# Neural-network predictions for possibly hypothetical materials

[ML-r²SCAN] NaAuCl4 [I4/mcm], at 300 K: k_L (no isotope scattering) = 0.7 W m-1 K-1